Values estimated by a neural network for materials that may not exist (not first-principles results).

ML-r2SCAN+rVV10 run on amorphous Al71La29 oxynitride with 32% N (remark: a learned potential made the glass) finished: per-atom formation energy = -2.72 eV per atom
ML-r2SCAN+rVV10 with HSE06 band edges run on monolayer WSe2 on TaN(110) (remark: this method failed a lab check) finished: barrier height ΦBn = 0.54 eV
ML-r2SCAN meta-GGA run on As5CoTi10 [I422] finished: mean linear CTE at 300 K = 9.7 ppm/K
ML-r2SCAN+rVV10 run on Ag(111) deposited on SnO2(101) (remark: this method failed a lab check) finished: work of separation = 1.28 J m-2
ML-r2SCAN with HSE06 band edges run on LaZn5/diamond(001) interface (remark: this method failed a lab check) finished: barrier height ΦBn = 4.39 eV
ML-RPBE run on (1 0 0) Ir5Li3NiZn surface [P1] finished: adsorption energy of CO calculated with the RPBE functional = -2.18 eV
ML-r2SCAN+rVV10 run on monolayer ZrNCl on Tl(0001) finished: work of adhesion W_adh for rigid separation = 0.37 J m-2
ML-HSE06 hybrid DFT run on HKO4Te [P1] finished: high-frequency dielectric constant ε∞ = 2.68
ML-r2SCAN meta-GGA run on Cd in the Pt matrix (T = 850 K) finished: free energy of grain boundary segregation = -0.18 eV
ML-r2SCAN meta-GGA run on AlO9PoTi4 [P1] finished: hole effective mass mp* = 6.2 m_e
ML-r2SCAN with HSE06 band edges run on Be2SnGeP4 [I-4], Al on Ge's site, in the growth that favours it most (remark: further charges may be stable) finished: ΔHf (EF = E_VBM + Eg/2) = 0.11 eV
ML-r2SCAN meta-GGA run on AlCu4Sr [Cmmm] finished: E_form = -0.14 eV per atom
ML-r2SCAN meta-GGA run on Al5Pd2Sc [I4/mmm] finished: estimated band gap Eg = 0.00 eV
ML-r2SCAN+rVV10 run on amorphous (ZrO2)0.51(TiO2)0.28(WO3)0.12(HfO2)0.09 (remark: a learned potential made the glass) finished: density ρ = 5.67 g cm⁻³
ML-r2SCAN meta-GGA run on Co5LiTe8 [P-6] finished: Drude plasma frequency = 1.80 eV
ML-r2SCAN meta-GGA run on PbGa8Hf7O28 [P1] finished: ε∞ (r2SCAN) = 4.25
ML-r2SCAN meta-GGA run on MoN3Y [C2/c], neutral nitrogen monovacancy, nitrogen-rich environment finished: formation energy = 2.63 eV
ML-r2SCAN meta-GGA run on (0001) Co2Fe2Ni3Pd2 surface [R-3m] finished: surface energy γ = 1.43 J m-2
ML-r2SCAN+rVV10 run on Fm-3m Al(100) on P-3m1 MgI2(0001) (remark: this method failed a lab check) finished: work of separation = 0.23 J m-2
ML-r2SCAN with HSE06's shift run on amorphous (TiO2)0.713(Al2O3)0.149(ZrO2)0.138 (remark: a learned potential made the glass; this method failed a lab check) finished: estimated E_Tauc = 4.14 eV
ML-r2SCAN+rVV10 run on Rb14Hf7InI16Cl28 [P-1] finished: E_form = -1.94 eV per atom
ML-HSE06 + spin-orbit coupling run on Cd0.125Zn0.875O/In0.25Ga0.75N on GaN(0001) (remark: this method failed a lab check) finished: ΔEc (second layer relative to the first layer) = 0.00 eV
ML-HSE06 hybrid DFT run on Cs2GeCr3O12 [P21212] finished: estimated band gap Eg = 4.03 eV
ML-HSE06 hybrid DFT run on F2Mg3O12Ta4 [C2/c] finished: estimated band gap Eg = 5.59 eV